Predictions of a model fitted to DFT for known or invented materials

crystalline TaLaC2 on amorphous HfSiO4
functional: ML-r²SCAN
remark: a learned potential made the glass
unrelaxed work of separation: 1.79 J/m²

a-HfO2–AlRh interface
functional: ML-r²SCAN
remark: a learned potential made the glass
unrelaxed work of separation: 2.04 J/m²

HfMo on amorphous HfO2
functional: ML-r²SCAN
remark: a learned potential made the glass
unrelaxed work of separation: 3.62 J/m²

a-HfO2–Mn3Ta interface
functional: ML-r²SCAN
remark: a learned potential made the glass
unrelaxed work of separation: 3.14 J/m²